Machine-learning estimates for materials that may not exist.

Q: What does ML-r2SCAN meta-GGA give for yttrium vanadate [R3c]?
A: The static dielectric constant is 13.0.

Q: What does ML-r2SCAN meta-GGA give for amorphous Fe–Nb (82 at.% Fe and 18 at.% Nb) (remark: a learned potential made the glass)?
A: The density is 7.96 g/cm³.

Task: estimate the ML-r²SCAN with HSE06's shift result for amorphous Ge48Ga27S25 (remark: a learned potential made the glass; this method failed a lab check).
Answer: estimated Tauc gap 0.83 eV

Task: estimate the ML-r²SCAN+U+rVV10 result for Co1 F5 Mg1 [Immm].
Answer: shear modulus 42.2 GPa